ML-r2SCAN gives LaRhCuPt intermetallic [Pmmm, orthorhombic] an unscreened Drude ħω_p of 4.52 eV.
ML-r2SCAN gives Sr$_2$RhAuZn$_4$ intermetallic [Amm2, orthorhombic] an unscreened Drude ħω_p of 4.31 eV.
ML-r2SCAN predicts that TaFeRhAl intermetallic [F$\bar{4}$3m, cubic] has an unscreened Drude ħω_p of 2.89 eV.
ML-r2SCAN predicts that La$_{12}$NiSn$_2$Pd$_3$ intermetallic [R32, rhombohedral] has an unscreened Drude ħω_p of 1.68 eV.
ML-r2SCAN gives Hf4LaC2S [P-6m2] an unscreened Drude ħω_p of 3.08 eV.
ML-r2SCAN gives SrZrPd$_4$ intermetallic [F$\bar{4}$3m, cubic] an unscreened Drude ħω_p of 3.07 eV.
ML-r2SCAN gives Sc$_9$CuSn$_9$Pd$_{12}$ intermetallic [C2/m, monoclinic] an unscreened Drude ħω_p of 3.05 eV.
ML-r2SCAN+rVV10 predicts that NbPdS4 [P2/m] has an unscreened Drude ħω_p of 2.60 eV.
ML-r2SCAN gives ErV2Zn2Cr2Rh4 [R-3m] an unscreened Drude ħω_p of 2.34 eV.
ML-r2SCAN gives Co$_3$Ir$_{12}$Sn intermetallic [P4/mmm, tetragonal] an unscreened Drude ħω_p of 3.88 eV.
ML-r2SCAN gives ScTaRu$_2$ intermetallic [P6$_3$cm, hexagonal] an unscreened Drude ħω_p of 3.21 eV.
ML-r2SCAN gives Y$_4$Cu$_3$Zn intermetallic [Pmmm, orthorhombic] an unscreened Drude ħω_p of 4.37 eV.
ML-r2SCAN gives V$_2$Ni$_3$Ag intermetallic [P6$_3$/mmc, hexagonal] an unscreened Drude ħω_p of 2.87 eV.
ML-r2SCAN gives Al8 Ba4 Mg4 Si1 Zn7 [P$\bar{3}$m1, trigonal] an unscreened Drude ħω_p of 3.53 eV.
ML-r2SCAN predicts that VPt$_4$Zn$_3$ intermetallic [P4/mmm, tetragonal] has an unscreened Drude ħω_p of 4.43 eV.
ML-r2SCAN gives Co2 Ga5 In3 Ni2 Zr4 [P1, triclinic] an unscreened Drude ħω_p of 2.13 eV.
ML-r2SCAN gives Ga1 Sb5 Sn2 [I4/mcm, tetragonal] an unscreened Drude ħω_p of 4.25 eV.
ML-r2SCAN predicts that YCaPd$_4$ intermetallic [F$\bar{4}$3m, cubic] has an unscreened Drude ħω_p of 4.06 eV.
ML-r2SCAN gives HfNiRh$_2$ intermetallic [P4/mmm, tetragonal] an unscreened Drude ħω_p of 5.09 eV.
ML-r2SCAN gives Ba$_2$Ag$_4$Pt$_9$ intermetallic [Cmmm, orthorhombic] an unscreened Drude ħω_p of 3.51 eV.
ML-r2SCAN predicts that Ba$_2$Zr$_3$Al intermetallic [Pmm2, orthorhombic] has an unscreened Drude ħω_p of 2.32 eV.
ML-r2SCAN gives SrCaTi$_{12}$Co$_{12}$ intermetallic [P$\bar{4}$2m, tetragonal] an unscreened Drude ħω_p of 2.65 eV.
ML-r2SCAN gives C2 Mo1 Ru5 Ta2 [P4/mbm, tetragonal] an unscreened Drude ħω_p of 3.77 eV.
ML-r2SCAN+rVV10 predicts that LaRhBi$_2$ intermetallic [P4/nmm, tetragonal] has an unscreened Drude ħω_p of 4.21 eV.
ML-r2SCAN predicts that ordered Ta$_{0.5}$Nb$_{0.5}$Mo [P4/mmm, tetragonal] has an unscreened Drude ħω_p of 8.11 eV.
ML-r2SCAN predicts that Ca2 Cu4 Ge3 P1 [P$\bar{4}$m2, tetragonal] has an unscreened Drude ħω_p of 4.99 eV.
ML-r2SCAN gives Sr$_3$Al$_4$ intermetallic [Cmcm, orthorhombic] an unscreened Drude ħω_p of 2.59 eV.
ML-r2SCAN gives the barium rhodium arsenide BaRh$_3$As [I4mm, tetragonal] an unscreened Drude ħω_p of 3.11 eV.
ML-r2SCAN predicts that NbW$_2$Al intermetallic [P4/mmm, tetragonal] has an unscreened Drude ħω_p of 4.13 eV.
ML-r2SCAN predicts that CaMg$_2$Pd$_3$ intermetallic [P4/mmm, tetragonal] has an unscreened Drude ħω_p of 6.17 eV.
ML-r2SCAN gives Nb3 Pd3 S1 Se2 Te1 [P2/m, monoclinic] an unscreened Drude ħω_p of 2.38 eV.
ML-r2SCAN gives YRu2B2 [I4/mmm] an unscreened Drude ħω_p of 4.00 eV.